largely disordered BaTa on amorphous Al2O3 by ML-DFT-r2SCAN (remark: a learned potential made the glass; this method failed a lab check) → effective work function of the metal on the dielectric 3.1 eV